Machine-learning estimates, not calculations

With surrogate r²SCAN+rVV10, we obtain for a cubic HfRu(111)/hexagonal yttrium disilicide (11-20) stack a work per unit area to separate the interface into two free surfaces of 3.9 J/m².